Surrogate-model predictions

Within estimated r2SCAN, substitutional Cl on the O sublattice diffusing with a O vacancy in the +1 charge state in BeO (P63mc) (wurtzite) is found to have an energy barrier for diffusion (excluding formation) of 5.1 eV. Vacancy-assisted Cu on Ga sites (with V_Ga), q = -4 in wurtzite GaN was studied in ML-predicted r2SCAN, where its migration enthalpy equals 2.05 eV. Within ML-estimated r2SCAN, Fe interstitial, q = +1 in Si2N2O (orthorhombic) is found to have a migration barrier of 0.42 eV. Within surrogate r2SCAN, Zr migration by the interstitial mechanism in LiTaO3 (R3c) (rhombohedral, charge +2) is found to have a migration barrier of 2.27 eV. Within ML-r2SCAN, O_Te bound to a nearest-neighbour Te vacancy with charge +2 in zinc-blende ZnTe is found to have a rate-limiting migration barrier of 1.42 eV. Within estimated HSE06, mobile interstitial Zn in the +2 charge state in AlAs (F-43m) (zinc-blende) is found to have a migration energy of 0.55 eV. The -2 state of S on the P site paired with a P vacancy in InP (zinc-blende) was studied in ML-HSE06, where its kinetic barrier to long-range diffusion equals 2.41 eV. Ge(i)(+2) in θ-Al2O3 was studied in ML-HSE06, where its energy barrier for diffusion (excluding formation) equals 0.88 eV. C atom at an interstitial site in the 0 charge state in ZrO2 (P21/c) (monoclinic) was studied in ML-estimated HSE06, where its rate-limiting migration barrier equals 2.06 eV. Within surrogate r2SCAN, N(i), q = -1 in HfSiO4 (I41/amd) (zircon-type) is found to have a kinetic barrier to long-range diffusion of 1.14 eV. The +1 state of interstitial Co in bulk hexagonal BN was studied in surrogate r2SCAN, where its migration barrier equals 0.18 eV. Ta migration by the vacancy mechanism in BAs (F-43m) (zinc-blende, on B's site, paired with a vacancy of B, charge 0) was studied in ML-estimated r2SCAN, where its hopping barrier for long-range diffusion equals 3.78 eV.